# Output of a DFT surrogate for possibly hypothetical materials (not simulated directly)

[ML-r2SCAN, quasi-harmonic to first order] rhombohedral CaMg2O6Zn3 (R-3m, rhombohedral): r2SCAN-calculated average linear thermal expansivity at room temperature = 11.9 ppm/K